the P impurity in Ti at T = 700 K was studied in ML-r2SCAN meta-GGA, where its ΔG_seg (bulk → GB) equals -0.67 eV.
A (001)-oriented surface of cesium aluminum oxide CsAl₃O₆ (Cmcm, no. 63) was studied in ML-RPBE, where its chlorine adsorption energy calculated with the RPBE functional equals 0.92 eV.
Ca₂Ir₄GeP₃ (P4̄m2, no. 115) was studied in ML-r2SCAN meta-GGA, where its formation energy equals -0.87 eV per atom.
The (150) surface of Hg5O4Cl2 (Ibam) was studied in ML-RPBE, where its nitrogen adsorption energy calculated with the RPBE functional equals 2.65 eV.